Estimates, from a fitted model

Each compound, then its ML-estimated band gap [eV]
Si0.97Ge0.03 | 1.08
Cs2SnAs0.2P1.8Se6 | 1.94
LiO4Tc | 3.22
RbSr2F5 | 10.21
CsTa3(CO6)2 | 4.06
Ir2Sn3Se2.95Te0.05 (R-3) | 0.43
La(InO2)3 | 3.24
PbSi2Se4 | 1.72
SrSe0.7Te0.3 | 3.64
Bi2WI2O11 | 3.14
Hg2SnS4 | 1.91
Cs5Bi(FS3)4 | 1.96
Hg3AsS4F | 2.40
CsPbI1.05Br1.95 | 2.22
Al2ZnSe0.8S3.2 | 3.92
AlBrS | 4.55